Machine-learning estimates for materials that may not exist (not calculations).

Calculations on Sc4GeAs2P (Pmmn, No. 59) with ML-r²SCAN yield a largest principal value of ω_p of 3.69 eV. Calculations on Co4Au2Zn7 (C2/m) with ML-r²SCAN yield an Im ε_inter at ħω = 1.25 eV of 28.7. Calculations on ScBi2Al3S9 (P21/m) with ML-r²SCAN yield a cohesive energy of the solid of 4.20 eV per atom. With ML-r²SCAN, we obtain for In5SnBi (P4/mmm) an imaginary part of the dielectric function at 633 nm of 22.5. Calculations on Se17H17Cl3O (P21) with ML-r²SCAN+rVV10 yield an effective hole mass along the crystallographic c axis of 2.60 m_e. With ML-r²SCAN, we obtain for Sn15Ga10LaBa16 (Ima2, No. 46) an Im ε_inter at ħω = 1.5 eV of 17.9. Calculations on MoGa2V5Mn2O18 (Cmmm, No. 65) with ML-r²SCAN+U shifted to the HSE06 gap yield a refractive index along the c axis at 589 nm of 2.90. With ML-r²SCAN+U, we obtain for V3BiO6 (Cc, No. 9) a molecular-field ordering temperature of 197 K. Calculations on Ge3Sb2Se5 (I-43m, No. 217) with ML-r²SCAN yield an ionic part of the relative permittivity of 12.4. With ML-r²SCAN, we obtain for Ni6Co2Nb2GeSb3 (I-42d, No. 122) a ρ of 8.75 g/cm3. Calculations on Au2Ir6Cu2Sr (Cmmm, No. 65) with ML-r²SCAN yield a ρ of 15.9 g/cm3. Calculations on a Pt2Sn3 contact on diamond(001) with ML-r²SCAN with HSE06 band edges (remark: this method failed a lab check) yield a φ_Bp of 0.81 eV. Calculations on RhNiGa (I4mm, No. 107) with ML-r²SCAN yield a DOS at E_F of 0.596 per eV per atom. With ML-r²SCAN, we obtain for Ir2CuNi12Nb (I4/mmm, No. 139) a μ_0M of 0.461 T. With ML-r²SCAN+U, we obtain for MoTiCd2O6 (P21/c, No. 14) a longitudinal wave velocity of 6.81 km/s. Calculations on ZnBaAs2 (Cmcm, No. 63) with ML-r²SCAN+rVV10 yield a daylight transmission at 10 nm thickness of 49.5 %.